Machine-learning estimates, not calculations

Task: estimate the ML-DFT-HSE06 result for C on O's site next to Re on Hf's site in monoclinic HfO2 in P21/c (remark: shallow levels aren't counted).
Answer: (2-/3-) charge transition level above the VBM 5.37 eV

Q: What does surrogate DFT-HSE06 give for Cl on O's site next to In on Al's site in α-Al2O3 in R-3c?
A: The E_b (Fermi level at the conduction band minimum, positive if bound) is 1.19 eV.

Task: estimate the ML-DFT-HSE06 result for Ca on Ga's site next to Cu on Ga's site in wurtzite GaN in P63mc.
Answer: E_b ((Ca_Ga-Cu_Ga)^1- formed from Ca_Ga^1- + Cu_Ga^0, positive if bound) 0.37 eV

Q: What does ML-estimated DFT-HSE06 give for the vacancy–manganese complex (V_O–Mn_i) in HfZrO4 in #7 (long-range-ordered alloy)?
A: The E_b ((V_O-Mn_i)^2+ formed from V_O^2+ + Mn_i^0, positive if bound) is 1.03 eV.

Task: estimate the ML-estimated DFT-r2SCAN result for the hafnium–vacancy pair moving on the carbon sublattice in 4H-SiC (q=-2).
Answer: migration barrier 4.39 eV

Task: estimate the estimated DFT-HSE06 result for As migration by the vacancy mechanism in Y2O3 in Ia-3 (bixbyite, on O's site, paired with a vacancy of O, charge +1).
Answer: migration barrier 2.29 eV

Q: What does ML-predicted DFT-HSE06 give for Cl on S's site next to Cl on S's site in zinc-blende ZnS in F-43m (remark: shallow levels aren't counted)?
A: The (2+/0) charge transition level above the VBM is 3.22 eV.

Q: What does ML-predicted DFT-r2SCAN give for the germanium–vacancy pair moving on the zinc sublattice in ZnO (q=0)?
A: The migration barrier is 1.62 eV.

Task: estimate the estimated DFT-HSE06 result for the hafnium–rhenium complex (Hf_W–Re_W) in 2H-WSe2 (remark: shallow levels aren't counted).
Answer: (0/1-) charge transition level above the VBM 0.2 eV

Q: What does surrogate DFT-HSE06 give for the boron–chlorine complex (B_Ge–Cl_i) in Ge?
A: The E_b (Fermi level at the valence band maximum, positive if bound) is 0.67 eV.

Task: estimate the ML-predicted DFT-HSE06 result for N migration by the interstitial mechanism in GaSb in F-43m (zinc-blende, charge +1).
Answer: migration barrier 0.89 eV

Task: estimate the ML-predicted DFT-HSE06 result for migration of the phosphorus interstitial in ZnTe (q=+1).
Answer: migration barrier 0.63 eV

Task: estimate the ML-predicted DFT-HSE06 result for migration of the carbon interstitial in GaAs (q=-2).
Answer: migration barrier 1.12 eV

Q: What does estimated DFT-HSE06 give for the magnesium–phosphorus complex (Mg_Ga–P_Ga) in monoclinic Ga2O3?
A: The E_b ((Mg_Ga-P_Ga)^1- formed from Mg_Ga^1- + P_Ga^0, positive if bound) is 0.25 eV.

Q: What does surrogate DFT-HSE06 give for the barium–chlorine complex (Ba_Zr–Cl_O) in monoclinic ZrO2 in #14?
A: The E_b (Fermi level in the middle of the gap, positive if bound) is 1.1 eV.

Task: estimate the ML-estimated DFT-HSE06 result for the sodium–vacancy complex (Na_B–V_N) in h-BN.
Answer: E_b ((Na_B-V_N)^0 formed from Na_B^1- + V_N^1+, positive if bound) 5.26 eV